# Estimates from a network trained on simulations for materials that may not exist (not calculations)

We ran ML-r²SCAN+rVV10 with HSE06 band edges on monolayer WSSe (S side down) on PtTe2 (remark: this method failed a lab check) and found that its n-type Schottky barrier is 0.4 eV. We ran ML-r²SCAN+rVV10 with HSE06 band edges on monolayer WSSe (Se side down) on Cu(110) (remark: this method failed a lab check) and found that its n-type Schottky barrier is 0.8 eV. When monolayer InSe on AuAl2(111) is calculated with ML-r²SCAN+rVV10 with HSE06 band edges (remark: this method failed a lab check), the n-type Schottky barrier is 0.2 eV. We ran ML-r²SCAN+rVV10 with HSE06 band edges on monolayer BiOCl on Ta(111) (remark: this method failed a lab check) and found that its n-type Schottky barrier is -0.6 eV. We ran ML-r²SCAN+rVV10 with HSE06 band edges on monolayer GeSe on Fe(110) (remark: this method failed a lab check) and found that its n-type Schottky barrier is 1.0 eV. When the ML GaTe/Nb₂CS₂ interface is calculated with ML-r²SCAN+rVV10 with HSE06 band edges (remark: this method failed a lab check), the n-type Schottky barrier is 1.7 eV. We ran ML-r²SCAN+rVV10 with HSE06 band edges on the ML WSSe (S side down)/Cu(100) interface (remark: this method failed a lab check) and found that its n-type Schottky barrier is 0.5 eV. We ran ML-r²SCAN+rVV10 with HSE06 band edges on the ML GaSe/Au(110) interface (remark: this method failed a lab check) and found that its n-type Schottky barrier is 0.8 eV.